Surrogate-model predictions

- Fm-3m Cu(100) on P4/nmm SnO(001): surrogate r2SCAN+rVV10 (remark: this method failed a lab check: work of separation) work of separation 1.3 J/m^2
- tetragonal ThOSe (001) covered by cubic TiN (100): surrogate r2SCAN+rVV10 (remark: this method failed a lab check: work of separation) work of separation 0.89 J/m^2
- rhombohedral Sb2Te3 (0001) covered by hexagonal Pd2Si (0001): surrogate r2SCAN+rVV10 (remark: this method failed a lab check: work of separation) work of separation 1.03 J/m^2
- Co (0001) coating on Ta2C (0001): surrogate r2SCAN+rVV10 (remark: this method has passed no lab check, and failed one on pairs that react) work of separation 5.59 J/m^2
- cubic SrTe (100) covered by trigonal La2O3 (0001): surrogate r2SCAN+rVV10 work of separation 0.78 J/m^2
- α-Ti3SiC2 (0001) covered by monoclinic CoGe (001): surrogate r2SCAN+rVV10 work of separation 4.24 J/m^2
- Fm-3m Cs2PbCl6(110) on Immm CsS(101): surrogate r2SCAN+rVV10 work of separation 0.42 J/m^2
- triclinic HfZrO4 (101) [baddeleyite (-101)] covered by rosiaite-type PbSb2O6 (10-11): surrogate r2SCAN+rVV10 work of separation 1.99 J/m^2
- bcc V (110) covered by cubic CoAl (110): surrogate r2SCAN+rVV10 work of separation 4.74 J/m^2
- orthorhombic RuAs2 (101) covered by antiperovskite Na3OCl (100): surrogate r2SCAN+rVV10 work of separation 1.37 J/m^2
- monoclinic Nb2Se3 (10-1) covered by hexagonal MnBi (10-10): surrogate r2SCAN+rVV10 work of separation 0.38 J/m^2
- fcc Ag (110) covered by cubic NiAl (110): surrogate r2SCAN+rVV10 work of separation 2.51 J/m^2